HoAl$_{2}$ in C2/m, no. 12 by ML-DFT (r2SCAN) → E$_{form}$ -0.52 eV atom⁻¹
LiNb2O4N in Cmcm, temperature: 300 by ML-DFT (r2SCAN) → isotope-pure κ$_{ph}$ at T = 300 K, averaged over directions (BTE, r2SCAN) 7.9 W/m-K
In3Ru5Sb4 in Pm by ML-hybrid DFT (HSE06) → estimated E$_{g}$ 0.00 eV
β-In$_{0.5}$Al$_{0.5}$GaO$_{3}$/β-Ga$_{1.75}$Al$_{0.25}$O$_{3}$ heterojunction grown on β-Al$_{0.25}$In$_{0.25}$Ga$_{1.5}$O$_{3}$(010) by an ML model of a dielectric-dependent hybrid with spin–orbit coupling (remark: this method failed a lab check) → electron barrier from β-Al$_{0.5}$In$_{0.5}$GaO$_{3}$ into β-Al$_{0.25}$Ga$_{1.75}$O$_{3}$ 0.29 eV
CdSe$_{0.8125}$S$_{0.1875}$/Mg$_{0.3125}$Hg$_{0.6875}$S heterojunction grown on GaSb(001) by ML-HSE06 with spin–orbit coupling (remark: this method failed a lab check) → electron barrier from CdS$_{0.1875}$Se$_{0.8125}$ into Hg$_{0.6875}$Mg$_{0.3125}$S -0.38 eV
SrY$_{2}$Si$_{3}$O$_{10}$ in P-1, no. 2, $\mathrm{Mg_{Y}}$ center, optimal growth conditions for forming the defect by ML-r2SCAN with HSE06 band edges (remark: further charges may be stable) → formation energy (E$_{F}$ = E$_{g}$/2) -0.05 eV
Si$_{8}$CO$_{3}$ in C2/m, no. 12, (001) facet by ML-DFT (PBEsol) → E$_{surf}$ 0.98 J/m^2
Li2SiSe2S in Cmc21, S on Li's site by ML-r2SCAN+rVV10 with HSE06 band edges (remark: further charges may be stable) → (0/−) CTL above the VBM 1.52 eV